Machine-learned estimates follow: all values approximate what the named method would give, and none is a calculation or measurement. Some random noise has been added.

Based on estimated r²SCAN, the bulk-to-interface transfer energy (dopant energy at the best interface site minus that in the semiconductor) for the Zn_i defect at the interface of Si(110) with an overlayer of ErSi (remark: an idealized interface) is estimated at about -1.3 eV.
Based on estimated r²SCAN, the relaxed separation work (lower of the values for leaving the impurity on the film or on the substrate) for a layer of Tl(0001) on a substrate of Al-ended aluminium diboride-type AlB2(0001) with an amount of H equivalent to 0.43 ML sandwiched between them (remark: not checked against measurements) is estimated at 0.53 J m⁻².
Estimated binding energy (positive if they attract) (between neutral defects) for the Li_i–Li_Zr complex in monoclinic ZrO2 (estimated HSE): 5.7 eV.
[estimated r²SCAN+rVV10] The relaxed separation work (lower of the values for leaving the impurity on the film or on the substrate) for HfO2(111) (baddeleyite type) coated with CuZn(110), with Cl at 3/4 monolayer coverage at the boundary (remark: this method failed a lab check: a work of adhesion's change between two substrates) is 0.60 J m⁻².
Estimated r²SCAN segregation energy (negative when the best interface site is more stable than a site inside the semiconductor) for the Sr (fcc)/Si(100) heterointerface hosting interstitial vanadium (remark: an idealized interface): about -1.5 eV.
[estimated r²SCAN] The work of separation (relaxed separated slabs minus the joined interface, per unit area, with the impurity on its preferred side) for Al2O3(0001) (corundum type) covered first with 5.8 H atoms per square nanometre and then with Ag(111) (remark: not checked against measurements) is 0.1 J m⁻².
When substitutional Nb on the Ga site next to substitutional Si on the Ga site (Nb_Ga–Si_Ga) in zinc-blende GaSb (F-43m, cubic) is treated with estimated HSE, the binding energy (positive if they attract) (between neutral defects) is about 0.47 eV.
As for a single W interstitial bound to a single In4V defect in diamond cubic Si (Fd-3m), the trapping energy (energy released when the neutral cluster binds one more neutral interstitial) with estimated HSE comes out at 1.05 eV.
We report the estimated HSE binding energy (positive if they attract) (between neutral defects) for Cd on Si's site next to Hf on Si's site in diamond cubic Si (Fd-3m) as 0.9 eV.
The value we adopt for the estimated HSE pair binding energy (positive = bound) for neutral pair from neutral constituents of the complex formed by a hydrogen interstitial defect and gold at the silicon position in zinc-blende SiGe (compositionally ordered alloy) is about 1.55 eV.
In this work, the interfacial work of separation for the TiN(001)/fluorite-type NiSi2(110) interface after the addition of 6.1e14 atoms/cm² of H (remark: not checked against measurements) at the estimated r²SCAN level is 0.4 J m⁻².
Estimated r²SCAN | Al occupying one Si site at the interface that Si(111) forms with LaRh3 (remark: an idealized interface) | dopant segregation energy (best interface site relative to the semiconductor interior, negative if the interface is preferred) | -1.9 eV
With exchange and correlation described by estimated r²SCAN, the dopant segregation energy for B at an interstitial site placed at the YNi-on-Si(100) interface (remark: an idealized interface) is -3.5 eV.
For Sb(0001) on fluorite-type CaF2(111) with Cl at 7.9 atoms per nm² trapped beneath the film (remark: not checked against measurements), the relaxed work of separation at the estimated r²SCAN level of theory is 0.2 J m⁻².
The entry for the centre in 1L-WS2 resulting from the capture of an adsorbed H atom by the S monovacancy records the estimated HSE pair dissociation energy (energy needed to split the neutral pair into isolated neutral defects) as about 3.0 eV.
[estimated HSE] The complex binding energy for neutral defects (energy released on pairing) for the C_O–Au_Al complex in alpha-Al₂O₃ is 2.53 eV.
Q: What is the estimated r²SCAN best-site segregation energy (interface minus semiconductor interior) for one Co atom in an interstitial position sitting between the NiGe film and the Si(111) surface (remark: an idealized interface)? A: -2.07 eV.
